Estimates, from a fitted model

Each compound, then its ML-estimated C11 [GPa]
Fe1.3Ni1.7 = 230
Rh2Se3 = 188
Co2NiSb2 = 230
Sn0.81Bi0.19 = 66
ordered Rb1.5Na0.5CrO4 = 56
Na3PSe3 = 36.1
BeTe0.9O0.1 = 103
Zn0.94Co0.06O2H0.24 = 131
Tb1.5Ti2Dy0.5O7 = 330
Y0.9La0.1Ni = 101
Y4C3 = 138
CsNbZnF8 = 51
Br12EuLi4RbZn2 = 30.3
CsRbLi4O6 = 88
IrAu = 346
MoOGe = 300
Pt0.93Rh0.07 = 349
Ba2NF = 80
Na0.92Rb0.08SbF6 = 35.9
MnNbMo = 334
Mg0.85In0.15 = 66
Gd2Sn2Pd2W3 = 204
Sn7Mo3 = 174
LuAl4PdN2 = 266
MnTa2(H4O3)6 = 51
NbN0.837O0.093 = 544